We used a machine-learned model to estimate what the named method would give for every value below; these are not calculations or measurements. Some random noise has been added.

Turning to a single gold interstitial at the buried interface of trichromium silicide-covered SiGe(001) (remark: an idealized interface), the ML-predicted r2SCAN interface segregation energy (referenced to the dopant inside the semiconductor, negative if the best interface site attracts it) amounts to about -2.4 eV.
According to ML-predicted HSE06, the binding energy (positive if bound) for neutral pair from neutral constituents for the Zr$_{i}$–S$_{i}$ center in zinc blende SiGe (chemically ordered alloy) equals 1.15 eV.
For reference, the ML-predicted r2SCAN+rVV10 work of adhesion (energy per area to part the interface into relaxed surfaces, leaving the impurity where the energy is lower) for the indium(101)/Al-terminated lithium aluminate (101) (γ-LiAlO2 type) interface after the addition of phosphorus at a dose of 3.6e14 cm^-2 (remark: this method failed a lab check: a work of adhesion's change between two substrates) is 1.24 J/m².
The ML-predicted r2SCAN+rVV10 impurity-modified work of separation for molybdenum(110) bonded to Sr-terminated strontium zirconate (101) (orthorhombic perovskite type) with fluorine at 11.9 atoms per nm² in between (remark: this method failed a lab check: a work of adhesion's change between two substrates) is 1.1 J/m².
In the ML-predicted r2SCAN description of an interstitial tungsten atom sitting between the a-TiO2 film and the silicon(001) surface (remark: an idealized interface; a learned potential made the glass), the solute segregation energy (energy with the dopant at its preferred interface site less that with it in the semiconductor) is -0.15 eV.
The entry for a nearest-neighbor Ag_{i}–Cu_{Ga} pair in zincblende GaSb records the ML-predicted HSE06 binding energy (positive if they attract) (between neutral defects) as 1.1 eV.
Modelling nitrogen on the Si sublattice at an interface site in the a-In0.9P0.1O1.6/silicon(001) stack (remark: an idealized interface; a learned potential made the glass) with ML-predicted r2SCAN, one finds that the segregation energy (minimum dopant energy over interface sites minus its energy within the semiconductor) is -2.1 eV.
Checked the ML-predicted r2SCAN+rVV10 impurity-modified work of separation for a film of chromium(110) on tantalum nitride (001) (rock salt structure) with nitrogen at 8.7 atoms per nm² at the interface (remark: this method has passed no lab check, and failed one on pairs that react) and got 3.0 J/m².
For a system consisting of the Cr–Na complex (Cr_i–Na_i) in cubic boron arsenide (F-43m, cubic), the ML-predicted HSE06 binding energy (positive if they attract) (between neutral defects) is 1.3 eV.
The ML-predicted r2SCAN+rVV10 value of the interfacial work of separation for an overlayer of rhodium(001) on calcium titanate (100) (orthorhombic perovskite type) with carbon impurities at 2.5e14 cm⁻² at the buried interface (remark: this method failed a lab check: a work of adhesion's change between two substrates) is 1.2 J/m².
For an extra zinc atom between lattice sites at the boundary between silicon(001) and a film of cobalt aluminide (remark: an idealized interface), the interfacial dopant segregation energy at the ML-predicted r2SCAN level of theory is -2.1 eV.
Property: relaxed separation work; system: the CuZn(110)-on-zirconium nitride (001) (rock salt type) interface carrying 4.2e14 atoms/cm² of boron (remark: this method has passed no lab check, and failed one on pairs that react); ML-predicted r2SCAN+rVV10 value: about 3.37 J/m².
